Surrogate-model predictions

When a tetragonal FePt(101)/tetragonal TiSb2(112) stack is calculated with ML-predicted r²SCAN+rVV10, the work of separation is 2.8 J/m².
When a hexagonal Ru(10-10)/trigonal CaMg2As2(10-11) stack is calculated with ML-predicted r²SCAN+rVV10 (remark: this method failed a lab check: work of separation), the work of separation is 2.05 J/m².
We ran ML-predicted r²SCAN+rVV10 on a hexagonal ZnO(11-20)/monoclinic ScTaO4(11-1) stack and found that its work of separation is 1.27 J/m².
We ran ML-predicted r²SCAN+rVV10 on a cubic ThO2(111)/hexagonal WS2(0001) stack and found that its work of separation is 0.52 J/m².
We ran ML-predicted r²SCAN+rVV10 on a cubic Ir(110)/tetragonal InGaAs2(112) [zincblende (110)] stack (remark: this method failed a lab check: work of separation) and found that its work of separation is 3.22 J/m².
We ran ML-predicted r²SCAN+rVV10 on a hexagonal Pt2Ge(10-10)/monoclinic NbSe3(001) stack and found that its work of separation is 1.16 J/m².
When Pbcn Rh2S3(100) on Fd-3m ZnGa2O4(100) is calculated with ML-predicted r²SCAN+rVV10, the work of separation is 1.44 J/m².
When Fm-3m Co(100) on P63/mmc BN(0001) is calculated with ML-predicted r²SCAN+rVV10 (remark: this method failed a lab check: work of separation), the work of separation is 0.39 J/m².
We ran ML-predicted r²SCAN+rVV10 on Pm-3m HoTl(110) on R-3c LaAlO3(11-20) (remark: this method failed a lab check: work of separation) and found that its work of separation is 2.05 J/m².
When a hexagonal PdTe(10-10)/half-Heusler LiAlGe(110) stack is calculated with ML-predicted r²SCAN+rVV10 (remark: this method failed a lab check: work of separation), the work of separation is 1.25 J/m².
We ran ML-predicted r²SCAN+rVV10 on a cubic YMg(111)/cubic TaC(100) stack and found that its work of separation is 2.17 J/m².
When P63/mmc Mg(10-11) on R-3m Ti5Al2C3(0001) is calculated with ML-predicted r²SCAN+rVV10, the work of separation is 2.61 J/m².
When a monoclinic V2O5(001)/rhombohedral Sr2NI(0001) stack is calculated with ML-predicted r²SCAN+rVV10, the work of separation is 0.15 J/m².
We ran ML-predicted r²SCAN+rVV10 on a Mn5Si3-type Y5Si3(0001)/rhombohedral ZnGeO3(0001) stack (remark: this method failed a lab check: work of separation) and found that its work of separation is 2.73 J/m².
When a RuAl(110)/CaTiO3(001) (orthorhombic perovskite type) stack is calculated with ML-predicted r²SCAN+rVV10 (remark: this method failed a lab check: a work of adhesion's change between two substrates), the work of separation is 1.48 J/m².
When P42/mnm CoGa3(100) on I4/mmm Sr3Ti2O7(001) is calculated with ML-predicted r²SCAN+rVV10 (remark: this method failed a lab check: work of separation), the work of separation is 0.95 J/m².
We ran ML-predicted r²SCAN+rVV10 on a monoclinic NdS2(100)/cubic TlBr(100) stack and found that its work of separation is 0.43 J/m².
When an orthorhombic perovskite BaTiO3(100)/cubic Ba2MgWO6(100) stack is calculated with ML-predicted r²SCAN+rVV10, the work of separation is 2.99 J/m².
When a tetragonal CuAlS2(101)/tetragonal InGaP2(100) [zincblende (110)] stack is calculated with ML-predicted r²SCAN+rVV10, the work of separation is 0.94 J/m².
We ran ML-predicted r²SCAN+rVV10 on an antifluorite Na2O(111)/rhombohedral RbLuS2(0001) stack and found that its work of separation is 0.53 J/m².
We ran ML-predicted r²SCAN+rVV10 on Pm-3m FeCo(110) on I41/amd NbBO4(100) (remark: this method failed a lab check: work of separation) and found that its work of separation is 1.56 J/m².
We ran ML-predicted r²SCAN+rVV10 on a cubic HfRu(110)/monoclinic ZrTe3(001) stack and found that its work of separation is 1.81 J/m².
When a cubic Co2MnGa(110)/hexagonal BaAg5(0001) stack is calculated with ML-predicted r²SCAN+rVV10, the work of separation is 2.34 J/m².
When a cubic FeNi3(111)/hexagonal PdTe(0001) stack is calculated with ML-predicted r²SCAN+rVV10, the work of separation is 2.72 J/m².
When a Hf(0001)/N-terminated MoN(11−20) (δ-MoN type) stack is calculated with ML-predicted r²SCAN+rVV10 (remark: this method has passed no lab check, and failed one on pairs that react), the work of separation is 4.54 J/m².
When P213 PtAl(100) on Fm-3m ThSe(100) is calculated with ML-predicted r²SCAN+rVV10, the work of separation is 1.94 J/m².
When C2/m NbSb2(10-1) on P-3m1 Sc2C(0001) is calculated with ML-predicted r²SCAN+rVV10, the work of separation is 2.39 J/m².
We ran ML-predicted r²SCAN+rVV10 on a hexagonal MoP(10-11)/hexagonal NiAs(10-10) stack and found that its work of separation is 2.24 J/m².
When a monoclinic Cu2SnS3(010)/orthorhombic ZnAs(010) stack is calculated with ML-predicted r²SCAN+rVV10, the work of separation is 0.97 J/m².
When P42/mnm NiF2(110) on Fm-3m CeO2(111) is calculated with ML-predicted r²SCAN+rVV10, the work of separation is 0.81 J/m².
When Pnnm NiSb2(010) on I4/mcm Ir3Si(001) is calculated with ML-predicted r²SCAN+rVV10, the work of separation is 2.73 J/m².
We ran ML-predicted r²SCAN+rVV10 on a simple cubic Po(100)/α-Ga(111) stack and found that its work of separation is 0.97 J/m².